- tetragonal Mo18 Nb4 Sr2 V3 in #111: ML-r2SCAN meta-GGA width of the energy range where the principal components of Re ε differ in sign 0.00 eV
- monoclinic La$_2$Te$_3$ (lanthanum(III) telluride) in #12: ML-r2SCAN+rVV10 and r2SCAN Fröhlich electron-phonon coupling parameter for holes 1.5